At the ML-r2SCAN level, the (101) surface of IrZnCu (Pnma) shows a WF of 4.62 eV. According to ML-r²SCAN+rVV10, the (001) Hg2 Sb3 Te2 surface (#12) has a WF of 4.42 eV. At the ML-r2SCAN level, a (11-28)-oriented surface of magnesium vanadium nitride Mg2VN2 (#164) shows a WF of 3.09 eV. According to ML-r2SCAN, the (013) intermetallic MoAl surface (#51) has a WF of 4.55 eV. At the ML-r2SCAN level, the (10-12) intermetallic Ti2Ni3Sn surface (#194) shows a WF of 3.92 eV. According to ML-r2SCAN, the (001) surface of Ni6PdAl (P4/mmm) has a WF of 4.61 eV. At the ML-r2SCAN level, the (321) surface of Nb6IrTi (Pm-3) shows a WF of 3.76 eV. At the ML-r2SCAN level, the (100) surface of SrRuSi2 (P21/m) shows a WF of 2.36 eV.